Properties predicted by machine learning (not calculations).

Q: What does ML-DFT (r2SCAN) give for monoclinic K1 Li2 S3 Sb1 (P2/m, no. 10)?
A: The elastic constant (C13) is 14 GPa.

Q: What does ML-r2SCAN+rVV10 give for tetragonal Mg4 Ni1 P2 (I-42d, no. 122)?
A: The elastic constant (C13) is 40 GPa.

Task: estimate the ML-r2SCAN+rVV10 and r2SCAN result for tetragonal Cu1 Ga1 Ge1 Po4 (I-4, no. 82).
Answer: elastic constant (C13) 26 GPa

Task: estimate the ML-DFT (r2SCAN) result for trigonal Bi2 Sb4 Te9 (P-3m1, no. 164).
Answer: elastic constant (C13) 18 GPa

Task: estimate the ML-DFT (r2SCAN) result for hexagonal Al3 Ca2 Ni1 (P6₃/mmc, no. 194).
Answer: elastic constant (C13) 36 GPa

Task: estimate the ML-r2SCAN+rVV10 result for triclinic Ba1 Pt1 S6 (P-1, no. 2).
Answer: elastic constant (C13) 19 GPa

Q: What does ML-r2SCAN+U+rVV10 give for AcFeGe2O7 (P3121)?
A: The elastic constant (C13) is 85 GPa.

Task: estimate the ML-r2SCAN+U result for Sr3Y2Co4FeO15 (P1).
Answer: elastic constant (C13) 109 GPa

Q: What does ML-DFT (r2SCAN) give for Sr4BaZn (P4/mmm)?
A: The elastic constant (C13) is 8 GPa.

Task: estimate the ML-DFT (r2SCAN) result for monoclinic Ir3 O8 Sr2 (C2/m, no. 12).
Answer: elastic constant (C13) 99 GPa

Task: estimate the ML-DFT (r2SCAN) result for orthorhombic Al1 Ca2 O1 Ti1 (Imm2, no. 44).
Answer: elastic constant (C13) 39 GPa

Q: What does ML-r2SCAN+rVV10 give for triclinic C₁₄H₁₈Cl₂N₂Pd (P-1, no. 2)?
A: The elastic constant (C13) is 9 GPa.

Task: estimate the ML-DFT (r2SCAN) result for tetragonal Pt2 Rh1 Ti5 (P-4m2, no. 115).
Answer: elastic constant (C13) 117 GPa

Q: What does ML-DFT (r2SCAN) give for monoclinic Ca1 Cu2 Fe1 Sb6 (P2/m, no. 10)?
A: The elastic constant (C13) is 38 GPa.

Task: estimate the ML-DFT (r2SCAN) result for trigonal B3 In1 Y2 (P-3m1, no. 164).
Answer: elastic constant (C13) 36 GPa

Task: estimate the ML-DFT (r2SCAN) result for Ti2BeSi2 (P4/mbm).
Answer: elastic constant (C13) 90 GPa

Q: What does ML-r2SCAN+rVV10 give for Ba7CaAl4In4Ir8 (Ibam)?
A: The elastic constant (C13) is 37 GPa.

Q: What does ML-DFT (r2SCAN) give for Co4NiTl5 (P4/mmm)?
A: The elastic constant (C13) is 47 GPa.

Task: estimate the ML-DFT (r2SCAN) result for monoclinic Hf3 Ta2 W2 (C2/m, no. 12).
Answer: elastic constant (C13) 129 GPa

Q: What does ML-DFT (r2SCAN) give for trigonal Re9 Si4 Ta3 (P321, no. 150)?
A: The elastic constant (C13) is 204 GPa.

Task: estimate the ML-DFT (r2SCAN) result for hexagonal Cu1 Ga3 Nb2 (P6₃/mmc, no. 194).
Answer: elastic constant (C13) 100 GPa

Task: estimate the ML-DFT (r2SCAN) result for monoclinic Au1 Ir2 La1 Y3 (Cm, no. 8).
Answer: elastic constant (C13) 58 GPa

Task: estimate the ML-DFT (r2SCAN) result for tetragonal Mn1 Pd4 (I4/m, no. 87).
Answer: elastic constant (C13) 143 GPa

Task: estimate the ML-r2SCAN+rVV10 and r2SCAN result for Ba5In2Te4Se4 (Pmna).
Answer: elastic constant (C13) 22 GPa

Q: What does ML-r2SCAN+rVV10 give for rhombohedral Hg1 Se2 Sr1 (R-3m, no. 166)?
A: The elastic constant (C13) is 22 GPa.

Q: What does ML-r2SCAN+rVV10 give for HgZnSn2Sb4 (I-4)?
A: The elastic constant (C13) is 36 GPa.

Task: estimate the ML-DFT (r2SCAN) result for BaNbF7 (P21/m).
Answer: elastic constant (C13) 30 GPa

Task: estimate the ML-DFT (r2SCAN) result for tetragonal Ir1 La2 Pt3 Zn4 (P-4m2, no. 115).
Answer: elastic constant (C13) 111 GPa

Q: What does ML-DFT (r2SCAN) give for tetragonal Ti7 Y1 (I4/mmm, no. 139)?
A: The elastic constant (C13) is 70 GPa.

Q: What does ML-DFT (r2SCAN) give for In3Mg3CuZnGa (P-6)?
A: The elastic constant (C13) is 41 GPa.

Task: estimate the ML-r2SCAN+U result for triclinic Al15 Bi8 Ca1 Fe3 O40 (P-1, no. 2).
Answer: elastic constant (C13) 69 GPa

Task: estimate the ML-DFT (r2SCAN) result for rhombohedral Co1 Cr1 N2 (R3m, no. 160).
Answer: elastic constant (C13) 130 GPa